Estimated by a model fitted to DFT

diamond cubic Si [Fd-3m], interstitial N next to interstitial Na by ML-estimated DFT-HSE06 → binding energy (positive if they attract) (between neutral defects) 1.48 eV
β-Si3N4, Li_{i}-O_{i} by ML-predicted DFT-HSE06 → binding energy (positive if they attract) (Fermi level at mid-gap) 2.19 eV
GaN, In_{Ga}-Va_{Ga} by estimated DFT-HSE06 → binding energy (positive if they attract) (In_Ga(0) + v_Ga(-1) → In_Ga–v_Ga(-1)) 0.14 eV
4H-SiC, Sc_{Si}-Na_{i} by ML-estimated DFT-HSE06 → binding energy (positive if they attract) (Sc_Si(-1) + Na_i(+1) → Sc_Si–Na_i(0)) 0.8 eV
ferroelectric orthorhombic HfO2, As_{Hf}-Ta_{Hf} by ML-predicted DFT-HSE06 → binding energy (positive if they attract) (between neutral defects) 1.96 eV
zinc-blende SiGe [F-43m], H_{i}-Ni_{i}, ordered alloy by ML-estimated DFT-HSE06 → binding energy (positive if they attract) (H_i(+1) + Ni_i(0) → H_i–Ni_i(+1)) 0.38 eV
wurtzite AlN [P63mc], Mn on Al's site next to Mo on Al's site by ML-DFT-HSE06 → binding energy (positive if they attract) (Fermi level at mid-gap) 0.82 eV
baddeleyite (ZrO2), N_{i}-Na_{i} by ML-estimated DFT-HSE06 → binding energy (positive if they attract) (between neutral defects) 3.12 eV
ZnGaInO4 [P2/m], Ga_{Zn}-Mg_{In}, ordered alloy by ML-predicted DFT-HSE06 → binding energy (positive if they attract) (between neutral defects) 2.86 eV
2H-WSe2 [P6_3/mmc], Al_{W}-La_{W} by surrogate DFT-HSE06 → binding energy (positive if they attract) (Al_W(-2) + La_W(-1) → Al_W–La_W(-3)) 0.03 eV
ZnSe, P_{Zn}-Sn_{Zn} by surrogate DFT-HSE06 → binding energy (positive if they attract) (P_Zn(+1) + Sn_Zn(0) → P_Zn–Sn_Zn(+1)) 0.73 eV
antiferrodistortive TiSrO3, Ga_{Sr}-W_{Ti} by ML-DFT-HSE06 → binding energy (positive if they attract) (Ga_Sr(-1) + W_Ti(0) → Ga_Sr–W_Ti(-1)) 0.07 eV
monoclinic Ga2O3, La_{Ga}-Cl_{i} by ML-DFT-HSE06 → binding energy (positive if they attract) (La_Ga(+1) + Cl_i(+1) → La_Ga–Cl_i(+2)) 0.18 eV
Si2N2O [Cmc2_1], Ti_{Si}-Be_{i} by estimated DFT-HSE06 → binding energy (positive if they attract) (Fermi level at mid-gap) 1.11 eV
InP, Y_{In}-Va_{In} by surrogate DFT-HSE06 → binding energy (positive if they attract) (Y_In(0) + v_In(-3) → Y_In–v_In(-3)) 0.13 eV
θ-Al2O3 [C2/m], Ge on Al's site next to Ta on Al's site by ML-DFT-HSE06 → binding energy (positive if they attract) (between neutral defects) 1.47 eV
bixbyite In2O3 [Ia-3], Mo on In's site next to Ti on In's site by estimated DFT-HSE06 → binding energy (positive if they attract) (between neutral defects) -0.29 eV
rutile SnO2 [P4_2/mnm], Ca_{Sn}-Ti_{Sn} by ML-predicted DFT-HSE06 → binding energy (positive if they attract) (Ca_Sn(0) + Ti_Sn(0) → Ca_Sn–Ti_Sn(0)) 0.83 eV
HfZrO4 [Pc], Re on Zr's site next to W on Hf's site, an ordered alloy by ML-estimated DFT-HSE06 → binding energy (positive if they attract) (Fermi level at the host's own trapped hole's level) -0.47 eV
CuAu-I ordered GaInAs2, Mg_{In}-Ta_{Ga}, ordered alloy by ML-predicted DFT-HSE06 → binding energy (positive if they attract) (Fermi level at mid-gap) 0.48 eV
2H-MoS2, Sc_{Mo}-Se_{S} by ML-estimated DFT-HSE06 → binding energy (positive if they attract) (Fermi level at mid-gap) -0.02 eV
rutile GeO2 [P4_2/mnm], As_{Ge}-P_{Ge} by ML-DFT-HSE06 → binding energy (positive if they attract) (Fermi level at the conduction band's bottom) 0.77 eV
GaP, Mn_{Ga}-Zn_{Ga} by ML-predicted DFT-HSE06 → binding energy (positive if they attract) (Mn_Ga(0) + Zn_Ga(-1) → Mn_Ga–Zn_Ga(-1)) 0.13 eV
zinc-blende GaAs [F-43m], Ge on Ga's site next to S on As's site by surrogate DFT-HSE06 → binding energy (positive if they attract) (Ge_Ga(+1) + S_As(+1) → Ge_Ga–S_As(+2)) -0.58 eV